Estimates, from a fitted model

For each compound: ML-estimated band gap [eV]; ML-estimated Young modulus [gigapascals]
ErSeTe (P21/c) is 0.71 80
InAgS0.8O0.2Se is 1.49 42
KTa0.64Nb0.36O3 is 3.30 250
Zn2Yb2Li2K2S7 is 2.34 56
Cs2Zn0.6Cd0.4Sn3Se8 is 2.01 26
K3La0.96Ce0.04P2O8 is 7.51 75
BeAsGeP (I-42d) is 1.61 140
CuIn0.46Zn0.54Se2 is 1.16 65
Si0.9Ge0.1Bi2O5 (Cmc21) is 3.66 110
C10H2.4N5.6 is 2.99 19
TbYNb2O8 (I41/amd) is 4.50 150
GaNa1.715Tl0.035Sb5.75Se11 is 1.20 33
CrKTe2 is 0.81 53
Cs0.98Na0.02SmGeSe4 is 2.25 30
CdCeTlSe3 is 1.77 46
LaBSO2 is 3.98 67
Cs1.6Rb0.4KBiCl6 is 3.33 20
In2Be3Li2GeS9 is 3.47 67
Cu2KO2 is 2.00 54
Ru2CeSr3O9 is 0.87 130
CoCd9Sc2Se6S7 is 1.85 51
ReRb2H9 is 5.51 19
Ba(ScSe2)2 is 1.74 78
Si0.02As0.98S is 2.32 18